Approximate values from a learned model.

| Formula | Space group | Case | Theory | Remark | Acceptor ionization energy (0/−) [eV] |
|---|---|---|---|---|---|
| Ca2GeO4 | Pnma | Mn on Ge's site | ML-r²SCAN with HSE06 band edges | further charges may be stable | 3.71 |
| In2CdGeAs4 | I-42m | C_As | ML-DD-RSH-CAM | further charges may be stable | 0.00 |
| SnCa4Se2S3 | R-3m | V_Ca | ML-HSE | further charges may be stable | 0.14 |
| La2ZnTiO6 | P21/c | O vacancy | ML-DD-RSH-CAM | further charges may be stable | 4.68 |
| HfRb4As2S5 | Ibca | As_S | ML-HSE | further charges may be stable | 1.16 |
| Cu2CdSiTe2S2 | Fmm2 | N on S's site | ML-r²SCAN with HSE06 band edges | further charges may be stable | 0.09 |
| AuCsP2S7 | C2/c | Cl_S | ML-HSE | further charges may be stable | 1.71 |
| LiCrPO5H | P-1 | Sb_H | ML-HSE | further charges may be stable | 3.81 |
| Sc2O3 | C2/m | O vacancy | ML-DD-RSH-CAM | further charges may be stable | 5.77 |
| TaMg2N3 | Cmc21 | N_i | ML-r²SCAN with HSE06 band edges | further charges may be stable | 2.50 |
| InSbO4 (indium antimonate) | Cmmm | Si_Sb | ML-r²SCAN with HSE06 band edges | further charges may be stable | 1.28 |
| BaAgP | P63/mmc | Ge on P's site | ML-HSE | further charges may be stable | 0.04 |
| HgCdS2 | Pna21 | S_Cd | ML-HSE | further charges may be stable | 1.29 |
| InAgSeS | Cc | N_S | ML-HSE | further charges may be stable | 0.46 |
| BaY2Si3SnS11 | Pc | S_Ba | ML-HSE | further charges may be stable | 1.36 |
| Y3ONS2 | C2/m | Rh_Y | ML-HSE | further charges may be stable | 1.66 |
| cubic diamond (carbon) | - | H_i | ML-HSE | further charges may be stable | 3.51 |
| Zn3MgO4 | Pmn21 | N_O | ML-HSE | further charges may be stable | 1.84 |
| C7H10Ga3FNO12Ta3 | P-1 | Ta vacancy | ML-r²SCAN+rVV10 with HSE06 band edges | further charges may be stable | 2.58 |
| GaTiCa7N7 | P-1 | N_Ti | ML-HSE | further charges may be stable | 1.92 |
| Al2Se3 (dialuminum triselenide) | Cmc21 | V_Se | ML-HSE | further charges may be stable | 2.46 |
| Si13P17Ir3Os2 | Amm2 | V_Si | ML-r²SCAN with HSE06 band edges | further charges may be stable | 0.61 |
| Ca2SnO4 | Pbca | Cr on Sn's site | ML-r²SCAN with HSE06 band edges | further charges may be stable | 2.65 |
| cubic hafnium vanadate | Pa-3 | Dy_Hf | ML-HSE | further charges may be stable; 4f levels left out | 0.71 |